Machine-learning estimates, not calculations

{"compound": "TiSi (110) grown on Nb₃Sn (100)", "method": "ML-estimated r2SCAN+rVV10", "work of separation per unit area [J m⁻²]": 3.53}
{"compound": "BeSe (110) grown on YBO₃ (100)", "method": "ML-estimated r2SCAN+rVV10", "work of separation per unit area [J m⁻²]": 1.15}
{"compound": "MoSi₂ (101) grown on SrUO₄ (011̄2)", "method": "ML-estimated r2SCAN+rVV10", "remark": "this method failed a lab check: work of separation", "work of separation per unit area [J m⁻²]": 1.7}
{"compound": "Mg(0001) on AlF3(01−12) (rhombohedral trifluoride structure)", "method": "ML-estimated r2SCAN+rVV10", "remark": "this method failed a lab check: a work of adhesion's change between two substrates", "interface separation energy [J m⁻²]": 0.49}